crystal  functional  remark  predicted Tauc gap [eV]
amorphous LaYON (25 at.% La, 18.8 at.% Y, 37.1 at.% O and 19.1 at.% N)  ML-r2SCAN with HSE06's shift  a learned potential made the glass; this method failed a lab check  2.9
amorphous Zr77Ni23 oxynitride with 32% N  ML-r2SCAN with HSE06's shift  a learned potential made the glass; this method failed a lab check  3.2
amorphous S-Ge-Te (42 at.% Ge and 15 at.% Te, balance S)  ML-r2SCAN with HSE06's shift  a learned potential made the glass; this method failed a lab check  1.0
amorphous strontium tantalum barium oxide (Sr<sub>0.42</sub>Ta<sub>0.35</sub>Ba<sub>0.23</sub>O<sub>1.525</sub>)  ML-r2SCAN with HSE06's shift  a learned potential made the glass; this method failed a lab check  5.1
amorphous zirconium silicon boron oxide (Zr<sub>0.52</sub>Si<sub>0.35</sub>B<sub>0.13</sub>O<sub>1.935</sub>)  ML-r2SCAN with HSE06's shift  a learned potential made the glass; this method failed a lab check  5.5
amorphous Se-Te-Ba (28 at.% Te and 4 at.% Ba, balance Se)  ML-r2SCAN with HSE06's shift  a learned potential made the glass; this method failed a lab check  0.9
amorphous Hf75Ba25 oxynitride with 33% N  ML-r2SCAN with HSE06's shift  a learned potential made the glass; this method failed a lab check  3.5
amorphous Se-Sb-Ge (35 at.% Sb and 9 at.% Ge, balance Se)  ML-r2SCAN with HSE06's shift  a learned potential made the glass; this method failed a lab check  1.2
amorphous Si-Te-Ge-Se (27 at.% Te, 17 at.% Ge and 16 at.% Se, balance Si)  ML-r2SCAN with HSE06's shift  a learned potential made the glass; this method failed a lab check  1.0
amorphous hafnium magnesium aluminum oxide (Hf<sub>0.62</sub>Mg<sub>0.19</sub>Al<sub>0.19</sub>O<sub>1.715</sub>)  ML-r2SCAN with HSE06's shift  a learned potential made the glass; this method failed a lab check  5.6
amorphous Si18Ge21Te61  ML-r2SCAN with HSE06's shift  a learned potential made the glass; this method failed a lab check  0.8
amorphous Se-Te-Ge (19 at.% Te and 6 at.% Ge, balance Se)  ML-r2SCAN with HSE06's shift  a learned potential made the glass; this method failed a lab check  1.1
amorphous TaZrYON (15.7 at.% Ta, 11.9 at.% Zr, 10.7 at.% Y, 27.2 at.% O and 34.6 at.% N)  ML-r2SCAN with HSE06's shift  a learned potential made the glass; this method failed a lab check  3.1
amorphous Hf56Zr32Al12 oxynitride with 31% N  ML-r2SCAN with HSE06's shift  a learned potential made the glass; this method failed a lab check  3.5
amorphous TiON (37.5 at.% Ti, 37.5 at.% O and 25 at.% N)  ML-r2SCAN with HSE06's shift  a learned potential made the glass; this method failed a lab check  3.0
amorphous Hf63Sr19La18 oxide  ML-r2SCAN with HSE06's shift  a learned potential made the glass; this method failed a lab check  5.5